Compound; Symmetry; Method; High-frequency dielectric constant
ReTeSe; F-43m; ML-HSE; 14
HgI4Na2; P-42m; ML-r2SCAN and r2SCAN+rVV10; 3.7